Estimated by a model fitted to DFT

Im-3m Nb(110) on Fmmm Cs2P3(001) was studied in ML-estimated r2SCAN+rVV10 (remark: this method failed a lab check: work of separation), where its work of separation equals 0.34 J/m².